# ML estimates for known or invented materials (not first-principles results)

We ran ML-r2SCAN on tetragonal Ti₂SeRh [P4/mmm, tetragonal] and found that its interband ε_2 at 1.5 eV is 25.

When monoclinic Zr₂AsO₂ [C2/m, monoclinic] is calculated with ML-r2SCAN, the interband ε_2 at 2 eV is 6.0.

We ran ML-r2SCAN on rhombohedral zirconium tin fluoride Zr₇SnF₃₂ [R3̄, rhombohedral] and found that its average sound velocity is 3.7 km/s.

When Tm2NiSi [Amm2] is calculated with ML-r2SCAN, the speed of longitudinal sound waves is 4.1 km/s.

We ran ML-r2SCAN on hexagonal Ca-Co-Au compound Ca₃Co₂Au₃ [P6̄2m, hexagonal] and found that its A^U is 0.3.

When monoclinic Y-Mg-In compound YMg₅In₆ [P2/m, monoclinic] is calculated with ML-r2SCAN, the product of resistivity and mean free path is 14 ×10⁻¹⁶ Ω m².

We ran ML-r2SCAN with spin–orbit coupling on tetragonal NaAcOSe [P4/nmm, tetragonal] and found that its SOC-corrected r2SCAN band gap is 3.1 eV.

When Na2Fe(HPO3)2 [Pnma] is calculated with ML-r2SCAN+U shifted to the HSE06 gap, the n_∞ is 1.6.

We ran ML-r2SCAN on TmAlSi4 [Pbam] and found that its solar absorptance of an opaque sample is 37 %.

We ran ML-r2SCAN on MnPt6Si5 [Cmmm] and found that its saturation magnetization is 0.01 T.

We ran ML-r2SCAN on tetragonal calcium lanthanum platinum oxide CaLa₂PtO₅ [P4/mbm, tetragonal] and found that its valence-band separation E_v1 − E_v2 is 0.00 eV.

When rhombohedral ScMnAlCrO₆ [R3, rhombohedral] is calculated with ML-r2SCAN+U, the hole effective mass along c is 5 m₀.